{"compound": "SnBrO3F bilayer", "method": "ML-r²SCAN+rVV10", "remark": "this method failed a lab check", "work of adhesion (Wad) [J/m^2]": 0.450}
{"compound": "CaBr2O4 bilayer", "method": "ML-r²SCAN+rVV10", "remark": "this method failed a lab check", "work of adhesion (Wad) [J/m^2]": 0.364}
{"compound": "AgSe2I bilayer", "method": "ML-r²SCAN+rVV10", "remark": "this method failed a lab check", "work of adhesion (Wad) [J/m^2]": 0.280}
{"compound": "PdTe bilayer", "method": "ML-r²SCAN+rVV10", "remark": "this method failed a lab check", "work of adhesion (Wad) [J/m^2]": 0.761}
{"compound": "bilayer LuSBr", "method": "ML-r²SCAN+rVV10", "remark": "this method failed a lab check", "work of adhesion (Wad) [J/m^2]": 0.220}
{"compound": "two-layer CaBr2 (bulk space group 164)", "method": "ML-r²SCAN+rVV10", "remark": "this method failed a lab check", "work of adhesion (Wad) [J/m^2]": 0.173}
{"compound": "GeAsSe bilayer", "method": "ML-r²SCAN+rVV10", "remark": "this method failed a lab check", "work of adhesion (Wad) [J/m^2]": 0.272}
{"compound": "SiAs bilayer", "method": "ML-r²SCAN+rVV10", "remark": "this method failed a lab check", "work of adhesion (Wad) [J/m^2]": 0.257}
{"compound": "CaS3 bilayer", "method": "ML-r²SCAN+rVV10", "remark": "this method failed a lab check", "work of adhesion (Wad) [J/m^2]": 0.324}
{"compound": "bilayer TaOsTe4", "method": "ML-r²SCAN+rVV10", "remark": "this method failed a lab check", "work of adhesion (Wad) [J/m^2]": 0.364}
{"compound": "GeBi2Te4 bilayer", "method": "ML-r²SCAN+rVV10", "remark": "this method failed a lab check", "work of adhesion (Wad) [J/m^2]": 0.314}
{"compound": "CrSe2O5(OH) bilayer", "method": "ML-r²SCAN+rVV10", "remark": "this method failed a lab check", "work of adhesion (Wad) [J/m^2]": 0.410}
{"compound": "NbRhSe4 bilayer", "method": "ML-r²SCAN+rVV10", "remark": "this method failed a lab check", "work of adhesion (Wad) [J/m^2]": 0.354}
{"compound": "ThNI bilayer", "method": "ML-r²SCAN+rVV10", "remark": "this method failed a lab check", "work of adhesion (Wad) [J/m^2]": 0.277}
{"compound": "bilayer MoNCl3", "method": "ML-r²SCAN+rVV10", "remark": "this method failed a lab check", "work of adhesion (Wad) [J/m^2]": 0.161}
{"compound": "Pd2InSe3 bilayer", "method": "ML-r²SCAN+rVV10", "remark": "this method failed a lab check", "work of adhesion (Wad) [J/m^2]": 0.536}